Provenance: each value below was estimated by a machine-learned model emulating the named method, and none was calculated or measured. Some random noise has been added.

Evaluating the bulk-to-interface transfer energy (dopant energy at the best interface site minus that in the semiconductor) for substitutional carbon at the interface between TaSn₂ and Si (001) (remark: an idealized interface) with ML-estimated r²SCAN gives -0.36 eV.
Applied to Be on Ge's site next to interstitial Nb in zinc-blende SiGe (F-43m, an ordered alloy), ML-estimated HSE gives the binding energy (positive if they attract) (between neutral defects) as about 2.1 eV.
As for the vacancy-Ru pair (V$_{Al}$–Ru$_{Al}$) in theta-alumina, the binding energy of the complex for neutral defects (positive means attraction) with ML-estimated HSE comes out at 2.96 eV.
Going by ML-estimated r2SCAN+rVV10, the relaxed film-substrate work of separation for the Cu (001)/TaB (111) boundary decorated with sulfur at 4.3 atoms per nm² (remark: this method has passed no lab check, and failed one on pairs that react) should be 1.5 J m⁻².
The pair binding energy (positive means attraction) for neutral defects for Ag_i–Se_Si in diamond cubic Si, according to ML-estimated HSE, is about 0.6 eV.
Property: neutral-interstitial binding energy; system: ruthenium at an interstitial site trapped by a vacancy decorated with two Sb on adjacent substitutional sites in silicon; ML-estimated HSE value: 2.7 eV.
We report the ML-estimated r²SCAN relaxed work of separation for the interface between Nb (110) and BaO-terminated BaTiO₃ (001) containing 0.50 ML of boron (remark: not checked against measurements) as 1.29 J m⁻².
We consider Ba on Ge's site next to Zr on Si's site in zinc-blende SiGe (F-43m, an ordered alloy), for which the ML-estimated HSE binding energy (positive if they attract) (between neutral defects) is 2.26 eV.
Result for the vacancy-centred GaSb3V cluster in diamond cubic Si (Fd-3m), ML-estimated HSE level, total binding energy (fully separated minus clustered, neutral charge states throughout): about 6.2 eV.
[ML-estimated r2SCAN+rVV10] The work of separation after relaxation for YF₃ (010) coated with Y (0001), with 8.1e14 atoms/cm² of nitrogen at the boundary (remark: this method failed a lab check: a work of adhesion's change between two substrates) is 1.5 J m⁻².
System: interstitial platinum at the junction of alpha-FeSi₂ (tetragonal) and SiGe (001) (remark: an idealized interface); functional: ML-estimated r²SCAN; interface segregation energy: -1.82 eV.
The table lists the ML-estimated r²SCAN segregation energy (energy change on moving the dopant from inside the semiconductor to its most stable interface site) for an interstitial cobalt atom located at the Ge (110)/HfSi₂ (C49) boundary (remark: an idealized interface) as -3.7 eV.
ML-estimated r²SCAN puts the segregation energy per dopant atom for an interface between Pt₂Si and SiGe (001) containing one zinc atom in an interstitial position (remark: an idealized interface) at about -1.6 eV.
Within ML-estimated HSE, the binding energy of the complex (energy released on pairing) for neutral pair from neutral constituents for a Co–Cl defect pair (Co_i–Cl_i) in monoclinic gallium(III) oxide comes to 2.9 eV.
For the Pt₃Sn (111)/AlF₃ (01-12) interface with carbon at an areal density of 2.1 nm^-2 (remark: not checked against measurements), the ML-estimated r²SCAN relaxed work of separation (impurity left on the energetically preferred surface) is 0.19 J m⁻².
Density functional theory with ML-estimated r²SCAN puts the interface segregation energy for a single boron atom replacing Si at the Ti₂Cu₃/Si (001) interface (remark: an idealized interface) at -1.85 eV.
